amorphous Si57Ti20Al14Zn9 oxide / ML-r2SCAN with HSE06's shift (remark: a learned potential made the glass; this method failed a lab check) / predicted E$_{Tauc}$ 4.6 eV
amorphous Si75Nb25 oxynitride with 76% N / ML-r2SCAN with HSE06's shift (remark: a learned potential made the glass; this method failed a lab check) / predicted E$_{Tauc}$ 3.2 eV
melt-quenched amorphous Hf$_{0.85}$Ta$_{0.15}$O$_{2.075}$ / ML-r2SCAN with HSE06's shift (remark: a learned potential made the glass; this method failed a lab check) / predicted E$_{Tauc}$ 5.1 eV
melt-quenched amorphous Pb$_{0.42}$Al$_{0.32}$W$_{0.26}$O$_{1.68}$ / ML-r2SCAN with HSE06's shift (remark: a learned potential made the glass; this method failed a lab check) / predicted E$_{Tauc}$ 3.8 eV
melt-quenched amorphous Si$_{0.66}$Al$_{0.17}$Ti$_{0.15}$Zr$_{0.02}$O$_{1.915}$ / ML-r2SCAN with HSE06's shift (remark: a learned potential made the glass; this method failed a lab check) / predicted E$_{Tauc}$ 4.7 eV
melt-quenched amorphous Si$_{0.58}$Ga$_{0.24}$Al$_{0.1}$Ti$_{0.08}$O$_{1.83}$ / ML-r2SCAN with HSE06's shift (remark: a learned potential made the glass; this method failed a lab check) / predicted E$_{Tauc}$ 4.7 eV
melt-quenched amorphous HfAlLaO$_{x}$N$_{y}$ (Hf:Al:La = 68:16:16, O:N = 82:18) / ML-r2SCAN with HSE06's shift (remark: a learned potential made the glass; this method failed a lab check) / predicted E$_{Tauc}$ 4.1 eV
melt-quenched amorphous Bi$_{0.29}$Sb$_{0.12}$Te$_{0.59}$ / ML-r2SCAN with HSE06's shift (remark: a learned potential made the glass; this method failed a lab check) / predicted E$_{Tauc}$ 0.8 eV